Estimates, from a fitted model

# ML-estimated direct gap [electron-volts]; ML-estimated Youngs modulus [GPa]; ML-estimated thermal conductivity [W/(m K)]
BaCd2In3Sb5, 0.45 49.1 0.97
B6N, 2.32 489 66
CeNF, 2.76 159 5.9
AlInSb2, 1.37 65 7.0
Rb2AgLu(ICl2)2, 4.59 23.8 0.445
BaBiCuSe3 [Cmcm, No. 63], 1.39 53 0.51
Cl9NW, 2.73 13.9 1.01
DyMgAgTe3, 1.55 50.0 0.77
La0.47Bi1.53S3, 1.35 59 0.64
Mg2Si0.95N0.05, 1.65 109 5.1
KZn2Cl5, 6.17 20.3 0.95
Cu2TiO4, 2.04 139 3.55
CsBaTaS4, 3.08 25.4 0.78
AgCrTe2, 0.36 48.4 0.64